These calculated values have been blurred a little, so none is exact.

Note that the approximate r2SCAN max. ETS over solute jumps for vacancy-assisted diffusion of substitutional Ga on B sites in zinc-blende boron arsenide (F4̄3m, q = -3) (remark: The r2SCAN search in 216 sites also met a path whose top is at only about 3.4 eV) is about 1.7 eV.
The approximate HSE06 (VASP, unrelaxed) prediction for the E_seg (bulk → site) of In for Si in plane 4 (site 6, with 4 Si as neighbours) at a contact of amorphous Ti0.50Si0.50 on Si, wide sample 8 is about -1.1 eV.
Result for vacancy-assisted diffusion of substitutional Co on Rh sites in fcc rhodium (Fm3̄m), approximate r2SCAN level, monovacancy formation energy: 2.0 eV.
For the free energy of grain boundary segregation for the Pt host with Co solute at T = 850 K, the approximate r2SCAN value is about -0.1 eV.
The approximate r2SCAN+rVV10 with HSE06 band edges number for the conduction band offset ΔEc (positive if lower in CaF₂) of I4/mmm Bi2O2Se(101) on Fm-3m CaF2(111) is -3.69 eV.
We report the approximate r2SCAN change in the band offsets of In₀.₂₅Ga₀.₇₅As relative to GaAs for substitutional Sb on the As site at the In₀.₂₅Ga₀.₇₅As/GaAs(001) interface (2D concentration of 1.56×10¹⁴ atoms per cm²) as about 0.0 eV.
For a Ru (101̄5) grain boundary with interstitial C at sites 1 and 3 and substitutional O at the tight site, the grain boundary segregation energy per defect expected from approximate r2SCAN (Ansatz, on a learned potential's structure, grain ang: 15, mesh ang: 48, relaxed ang: 10) is -1.45 eV.
Here the transition level (+4/+2) below Ec for the vacancy–O complex (Va_In–O_P) in zinc-blende indium phosphide (F4̄3m) (remark: O_P–v_In(+4) can rearrange into a lower defect; the host may rearrange around O_P–v_In(+4); O_P–v_In(+2) can rearrange into a lower defect; O_P–v_In can rearrange into a lower defect; the host may rearrange around O_P–v_In(+2); at or just beyond a band edge in HSE06) is given by approximate HSE06 as 1.38 eV.
The upper bound for the barrier height of long-range 3-D migration that approximate r2SCAN assigns to Crᵢ migration in polar orthorhombic hafnium oxide (Pca2₁, q = +3, unpaired electrons: 3) is 4.3 eV.
For Ge substituting for Al, Ga or In at the In₀.₅Al₀.₅As/In₀.₅Ga₀.₅As(001) interface (2D concentration of 0.72×10¹⁴ atoms per cm²), we find the approximate r2SCAN bulk-to-interface segregation energy ΔE_seg (In₀.₅Al₀.₅As bulk reference) to be -0.16 eV.
Approximate r2SCAN+rVV10 | cubic Laves phase YRh₂(100) on top of α-Bi₂Ti₄O₁₁(100) (remark: this method failed a lab check: work of separation) | W_sep | about 2.54 J/m^2
For a system consisting of Fm-3m Pt(110) on Cmc21 HfGeTe4(010) (remark: this method failed a lab check: a barrier's change between two metals on one substrate), the approximate r2SCAN+rVV10 with HSE06 band edges barrier height ΦBp is -0.41 eV.
System: Al in place of Ge or Si at the interface of Si0.5Ge0.5 on Si(110) (1.19×10¹⁴ per cm²) (remark: the alloy is an ordered stand-in); functional: approximate r2SCAN; segregation energy relative to bulk silicon: -0.29 eV.
If you need the E_seg (bulk → site) for B for Si in plane 3 (site 1, with 4 Si as neighbours) at a contact of amorphous Ti0.50Si0.50 on Si, sample 5, approximate r2SCAN (Ansatz, on VASP's structure) gives about -0.93 eV.
The approximate HSE06 complex binding energy (neutral defects, positive means attraction) for the O–B complex (O_C–B_C) in 4H-silicon carbide is about 2.7 eV.
With the approximate HSE06 functional, the metastable donor level (+1/0) above Ev for the Si–B complex (Siᵢ–B_Si) in diamond cubic silicon (Fd3̄m) works out to about 0.85 eV.
